Surrogate-model predictions

compound & symmetry & system & functional & remark & result \\
\hline
anatase titanium(IV) oxide & - & substitutional zirconium on the titanium site neighboring substitutional lithium on the titanium site & surrogate HSE & shallow levels aren't counted & transition level above valence band (+1/0) 1.02 eV \\
cubic cerium(IV) oxide & - & substitutional tellurium on the oxygen site neighboring substitutional silver on the cerium site & estimated HSE & shallow levels aren't counted & transition level above valence band (+5/+3) 0.74 eV \\
orthorhombic yttrium(III) fluoride & Pnma, no. 62 & diffusion of interstitial hafnium, charge state +4 & ML-predicted HSE & - & migration barrier 2.29 eV \\
diamond (carbon) & - & nickel in an interstitial position neighboring nitrogen at a substitutional site & estimated HSE & shallow levels aren't counted & transition level above valence band (-1/-2) 5.28 eV \\
CuAu-I ordered InGaAs$_{2}$ & - & chromium in an interstitial position neighboring substitutional carbon on the arsenic site, modeled as an ordered alloy & ML-HSE & - & binding energy (positive if they attract) (between neutral defects) 1.22 eV \\
CaF2 & Fm-3m & Si migration by the interstitial mechanism, fluorite-type, charge +2 & ML-predicted r²SCAN & - & migration barrier 1.5 eV \\
CdTe (cadmium(II) telluride) & - & substitutional hafnium on the cadmium site neighboring substitutional aluminum on the cadmium site & ML-predicted HSE & shallow levels aren't counted & transition level above valence band (+3/+1) 1.23 eV \\
ferroelectric orthorhombic hafnium dioxide & - & beryllium in an interstitial position neighboring substitutional scandium on the hafnium site & ML-estimated HSE & - & binding energy (positive if they attract) (between neutral defects) 3.49 eV \\